PrRh₆Al₅ [Immm] was studied in ML-r²SCAN, where its ħω_p equals 3.56 eV.
La₂CoGe₃ [Fmmm] was studied in ML-r²SCAN, where its ħω_p equals 1.47 eV.
Within ML-r²SCAN, Lu₂Hf₄Ga₃C₃ [Cmcm] is found to have a ħω_p of 2.98 eV.
Within ML-r²SCAN, Ni₃RhAl₄ [P4/mmm] is found to have a ħω_p of 5.64 eV.
Within ML-r2SCAN+rVV10, Ag₂GaSnTe₄ [Fmm2] is found to have a ħω_p of 2.32 eV.
PdZn₂ [Cmm2] was studied in ML-r²SCAN, where its ħω_p equals 6.15 eV.
ScMnZn₁₇ [R3m] was studied in ML-r²SCAN, where its ħω_p equals 3.77 eV.
Within ML-r²SCAN, Cu₅InO₄ [P3̄m1] is found to have a ħω_p of 0.98 eV.